Estimated by a model fitted to DFT

Within estimated HSE06, the N_Ge-S_Si complex in SiGe, ordered as zinc blende (the real alloy is random) is found to have an association energy for N_Ge(0) + S_Si(0) → N_Ge–S_Si(0) of 1.89 eV.
A single Li atom replacing Si in the first coordination shell of the N-on-C substitution in 4H-SiC (space group P63mc) was studied in estimated HSE06, where its complex binding energy, Li_Si(-3) + N_C(+1) → Li_Si–N_C(-2) equals 2.63 eV.